Within ML-r²SCAN, Hf2TaRu5Si2 in P4/mbm is found to have a bulk modulus of 249 GPa.

CsEu(SeO4)2 in P-3 was studied in ML-r²SCAN, where its hole mass equals 12.8 m_e.